At the ML-hybrid DFT (HSE06) level, Ca on the S site in Ca2SnS4 (No. 122) (remark: further charges may be stable) shows a transition level ε(0/-1) measured from the VBM of 2.59 eV. At the ML-r2SCAN+rVV10 with HSE06 band edges level, a Sn dopant on a Ga site in CuGaTeSe (No. 9) (remark: further charges may be stable) shows a transition level ε(0/-1) measured from the VBM of 1.12 eV. At the ML-r2SCAN with HSE06 band edges level, a Ga dopant on a Sb site in PtSiSb (No. 61) (remark: further charges may be stable) shows a transition level ε(0/-1) measured from the VBM of 0.04 eV. At the ML-r2SCAN+rVV10 with HSE06 band edges level, an O dopant on a S site in TlNdS2 (No. 166) (remark: further charges may be stable; 4f levels left out) shows a transition level ε(0/-1) measured from the VBM of 2.14 eV. According to ML-hybrid DFT (HSE06), a N dopant on an O site in BaLa2PtO5 (No. 127) (remark: further charges may be stable) has a transition level ε(0/-1) measured from the VBM of 1.43 eV. At the ML-r2SCAN with HSE06 band edges level, N on O's site in CaGa4O7 (C2/c) (remark: further charges may be stable) shows a transition level ε(0/-1) measured from the VBM of 2.33 eV. According to ML-r2SCAN with HSE06 band edges, the F vacancy in cryolite-type sodium hexafluoroindate (remark: further charges may be stable) has a transition level ε(0/-1) measured from the VBM of 6.12 eV. According to ML-r2SCAN with HSE06 band edges, Sn on As's site in RhAs2 (P21/c) (remark: further charges may be stable) has a transition level ε(0/-1) measured from the VBM of 0.00 eV. At the ML-hybrid DFT (HSE06) level, the Bi vacancy in LaBiH2O2Se2 (No. 99) (remark: further charges may be stable) shows a transition level ε(0/-1) measured from the VBM of 0.20 eV. At the ML-r2SCAN+rVV10 with HSE06 band edges level, a F dopant on a Sb site in CuSbS3 (No. 148) (remark: further charges may be stable) shows a transition level ε(0/-1) measured from the VBM of 0.62 eV. At the ML-r2SCAN with HSE06 band edges level, a N dopant on a S site in iron arsenide sulfide (No. 14) (remark: further charges may be stable) shows a transition level ε(0/-1) measured from the VBM of 0.86 eV. At the ML-r2SCAN+rVV10 with HSE06 band edges level, interstitial H in KInBr3 (No. 147) (remark: further charges may be stable) shows a transition level ε(0/-1) measured from the VBM of 2.30 eV. At the ML-r2SCAN with HSE06 band edges level, a Mg dopant on a Zn site in Zn3SeO6 (No. 148) (remark: further charges may be stable) shows a transition level ε(0/-1) measured from the VBM of 3.70 eV. According to ML-r2SCAN with HSE06 band edges, the N vacancy in CaBeSi2N4 (No. 82) (remark: further charges may be stable) has a transition level ε(0/-1) measured from the VBM of 3.88 eV. At the ML-DD-RSH-CAM level, a Mg dopant on a Ga site in In2GaF5 (No. 15) (remark: further charges may be stable) shows a transition level ε(0/-1) measured from the VBM of 1.19 eV. At the ML-r2SCAN with HSE06 band edges level, a Zn dopant on a Cu site in CuSi2P3 (No. 36) (remark: further charges may be stable) shows a transition level ε(0/-1) measured from the VBM of 1.36 eV.